A fitted model's guesses for materials that may not exist (not first-principles results)

Tb₅S₇ (C2/m) by ML-r2SCAN meta-GGA => intrinsic resistivity at 300 K 74 micro-ohm cm
Sc₂S (P6₃/mmc) by ML-PBEsol+SOC => intrinsic resistivity at 300 K 69 micro-ohm cm
LiDyZrAl3Hg2 (P-6m2) by ML-r2SCAN meta-GGA => intrinsic resistivity at 300 K 35.9 micro-ohm cm
Sc₄SiC₂S (P-6m2) by ML-r2SCAN meta-GGA => intrinsic resistivity at 300 K 25.4 micro-ohm cm
Ta₂Mn (Cmcm) by ML-r2SCAN meta-GGA => intrinsic resistivity at 300 K 11.8 micro-ohm cm
Ti₃CrRu₄ (Immm) by ML-r2SCAN meta-GGA => intrinsic resistivity at 300 K 19.2 micro-ohm cm
TiGe₃ (Pm-3m) by ML-r2SCAN meta-GGA => intrinsic resistivity at 300 K 25.6 micro-ohm cm
ZrTi₉CrN₃O₈ (R3m) by ML-r2SCAN meta-GGA => intrinsic resistivity at 300 K 89 micro-ohm cm
La3Ni3Si (C2/m) by ML-DFT (PBEsol) => intrinsic resistivity at 300 K 143 micro-ohm cm
ThSiO (Pbam) by ML-r2SCAN meta-GGA => intrinsic resistivity at 300 K 48 micro-ohm cm
ScRhGe (F-43m) by ML-PBEsol+SOC => intrinsic resistivity at 300 K 46.1 micro-ohm cm
ScP (Fm-3m) by ML-r2SCAN meta-GGA => intrinsic resistivity at 300 K 16.6 micro-ohm cm